# Estimates from a network trained on simulations for known or invented materials (not simulated directly)

ML-r2SCAN predicts that LaRhAl2 (No. 62) has an rms band velocity at the Fermi level of 2.73 ×10⁵ m/s.

ML-r2SCAN predicts that MnSi7 (No. 225) has an rms band velocity at the Fermi level of 4.84 ×10⁵ m/s.

ML-r2SCAN gives Pd4Ga3Sn (No. 229) an rms band velocity at the Fermi level of 9.4 ×10⁵ m/s.

ML-r2SCAN gives Y2Ni3RhGe4 (P-4m2) an rms band velocity at the Fermi level of 4.95 ×10⁵ m/s.

ML-r2SCAN predicts that Ni2RuSi2 (No. 127) has an rms band velocity at the Fermi level of 4.03 ×10⁵ m/s.

ML-r2SCAN gives ZrPSe (Immm) an rms band velocity at the Fermi level of 3.57 ×10⁵ m/s.

ML-r2SCAN gives TaRh2Zn (I4/mmm) an rms band velocity at the Fermi level of 7.04 ×10⁵ m/s.

ML-r2SCAN predicts that LaPtNiIr (No. 38) has an rms band velocity at the Fermi level of 3.64 ×10⁵ m/s.

ML-r2SCAN predicts that B2CaZn (No. 99) has an rms band velocity at the Fermi level of 5.79 ×10⁵ m/s.

ML-r2SCAN gives Hf3MnPd12 (P4/mmm) an rms band velocity at the Fermi level of 5.66 ×10⁵ m/s.

ML-r2SCAN gives PtVCo (No. 51) an rms band velocity at the Fermi level of 2.76 ×10⁵ m/s.

ML-r2SCAN predicts that Mg7Ga (No. 139) has an rms band velocity at the Fermi level of 10.4 ×10⁵ m/s.

ML-r2SCAN gives ScTiGa4 (No. 71) an rms band velocity at the Fermi level of 5.13 ×10⁵ m/s.

ML-r2SCAN gives V3NiPd3Pt3Rh2 (P3m1) an rms band velocity at the Fermi level of 2.80 ×10⁵ m/s.

ML-r2SCAN predicts that TiMoSn (No. 139) has an rms band velocity at the Fermi level of 3.71 ×10⁵ m/s.

ML-r2SCAN predicts that LaRh4Ge6 (No. 121) has an rms band velocity at the Fermi level of 4.06 ×10⁵ m/s.